A fitted model's guesses for materials that may not exist:

Crystal  Space group  Case  Method  Swap energy ΔE_swap for two nearby atoms [eV]
SrGa2  P6/mmm, No. 191  interchange of one Ga atom and one Sr atom, charge: 0  ML-r²SCAN  4.6
Sr3Y2Si3  P4/mbm, No. 127  interchange of one Y atom and one Si atom, charge: 0  ML-r²SCAN  3.0
MgCa3Te4  P42nm, No. 102  interchange of one Ca atom and one Mg atom, charge: 0  ML-r²SCAN+rVV10  -0.2
BaRhIn2  Immm, No. 71  interchange of one Rh atom and one In atom, charge: 0  ML-r²SCAN  1.6
PbTaF7  P21/m, No. 11  interchange of one Ta atom and one Pb atom, charge: 0  ML-r²SCAN  3.9
InPd2Ga  Fm-3m  Ga and In on each other's sites, charge: 0  ML-r²SCAN  0.2
ordered Hf0.875Zr0.125O2  P1, No. 1  interchange of one Hf atom and one Zr atom, charge: 0  ML-r²SCAN  0.0
SrScGe  P4/nmm, No. 129  interchange of one Sc atom and one Sr atom, charge: 0  ML-r²SCAN  1.8